CoAl(110) on MgWO₄(010) by ML-r2SCAN+rVV10 with HSE06 band edges -> n-type SBH 0.7 eV
InAs/In0.6875Al0.3125As on In0.625Al0.375As(001) by ML-HSE06 with spin–orbit coupling (remark: this method failed a lab check) -> ΔEv (first layer relative to the second layer) 0.3 eV